formula & functional & Schottky barrier Φ$_n$ [eV] \\
\hline
Hf (0001) in contact with B$_2$O$_3$ (01$\bar{1}$1) (trigonal boria structure) & ML-r2SCAN+rVV10 with HSE06 band edges & 3.16 \\
K (110) in contact with ZrO$_2$ (001) (baddeleyite structure) & ML-r2SCAN+rVV10 with HSE06 band edges & 0.45 \\
Sc (0001) in contact with NaTaO$_3$ (120) (orthorhombic perovskite structure) & ML-r2SCAN+rVV10 with HSE06 band edges & -0.12 \\
Mo (110) in contact with BeAl$_2$O$_4$ (101) (olivine structure) & ML-r2SCAN+rVV10 with HSE06 band edges & 4.16 \\
NiAl (110) in contact with MgWO$_4$ ($\bar{1}$11) (wolframite structure) & ML-r2SCAN+rVV10 with HSE06 band edges & 0.67 \\
Au(001) on AlF3(11−20) (rhombohedral trifluoride structure) & ML-r2SCAN+rVV10 with HSE06 band edges & 1.99 \\
TiN (001) in contact with TeO$_2$ (100) (paratellurite structure) & ML-r2SCAN+rVV10 with HSE06 band edges & 1.54 \\
CuAu (101) in contact with Li$_2$O (110) (antifluorite structure) & ML-r2SCAN+rVV10 with HSE06 band edges & 3.96 \\
K (110) in contact with GaN (10$\bar{1}$0) (wurtzite structure) & ML-r2SCAN+rVV10 with HSE06 band edges & 0.79 \\
Os (0001) in contact with AlF$_3$ (11$\bar{2}$0) (rhombohedral trifluoride structure) & ML-r2SCAN+rVV10 with HSE06 band edges & 2.42 \\
Mo (110) in contact with Ta$_2$O$_5$ (110) (B-type pentoxide structure) & ML-r2SCAN+rVV10 with HSE06 band edges & 0.97 \\
Mg (0001) in contact with SrF$_2$ (111) (fluorite structure) & ML-r2SCAN+rVV10 with HSE06 band edges & 2.14 \\
Au (111) in contact with ThO$_2$ (111) (fluorite structure) & ML-r2SCAN+rVV10 with HSE06 band edges & 3.35 \\
Ti (0001) in contact with MgAl$_2$O$_4$ (001) (spinel structure) & ML-r2SCAN+rVV10 with HSE06 band edges & 2.18 \\
Cu$_3$Au (111) in contact with ZrSiO$_4$ (100) (zircon structure) & ML-r2SCAN+rVV10 with HSE06 band edges & 2.11 \\
Ni (001) in contact with LiGaO$_2$ (010) (β-NaFeO2 structure) & ML-r2SCAN+rVV10 with HSE06 band edges & 1.61 \\
Zn (0001) in contact with K-terminated KMgF$_3$ (001) (cubic perovskite structure) & ML-r2SCAN+rVV10 with HSE06 band edges & 4.86 \\
Pt$_3$Sn (111) in contact with YF$_3$ (111) (β-YF3 structure) & ML-r2SCAN+rVV10 with HSE06 band edges & 4.79 \\
Cu$_3$Au (111) in contact with ThO$_2$ (110) (fluorite structure) & ML-r2SCAN+rVV10 with HSE06 band edges & 3.48 \\
RuAl(110) on HfSiO4(101) (zircon structure) & ML-r2SCAN+rVV10 with HSE06 band edges & 3.52 \\
Sn (100) in contact with AlF$_3$ (11$\bar{2}$0) (rhombohedral trifluoride structure) & ML-r2SCAN+rVV10 with HSE06 band edges & 1.35 \\
Al$_3$Sc (111) in contact with InTaO$_4$ (010) (wolframite structure) & ML-r2SCAN+rVV10 with HSE06 band edges & 1.17 \\
CoAl (110) in contact with In$_2$O$_3$ (11$\bar{2}$0) (corundum structure) & ML-r2SCAN+rVV10 with HSE06 band edges & -0.66 \\
Tl (0001) in contact with HfSiO$_4$ (100) (zircon structure) & ML-r2SCAN+rVV10 with HSE06 band edges & 2.10 \\
Re(0001) on Si2N2O(110) (sinoite structure) & ML-r2SCAN+rVV10 with HSE06 band edges & 4.09 \\
Pt$_3$Sn (111) in contact with Sn-terminated CaSnO$_3$ (010) (orthorhombic perovskite structure) & ML-r2SCAN+rVV10 with HSE06 band edges & 1.89 \\
Ba(110) on TiO2-ended BaTiO3(001) (cubic perovskite structure) & ML-r2SCAN+rVV10 with HSE06 band edges & -0.24 \\
TiAl (101) in contact with NaF (110) (rock salt structure) & ML-r2SCAN+rVV10 with HSE06 band edges & 1.87 \\
RuAl (110) in contact with Sr-terminated SrZrO$_3$ (010) (orthorhombic perovskite structure) & ML-r2SCAN+rVV10 with HSE06 band edges & 1.83 \\
Ni (111) in contact with CaF$_2$ (110) (fluorite structure) & ML-r2SCAN+rVV10 with HSE06 band edges & 4.37 \\
Re (0001) in contact with LaOCl (001) (matlockite structure) & ML-r2SCAN+rVV10 with HSE06 band edges & 1.70 \\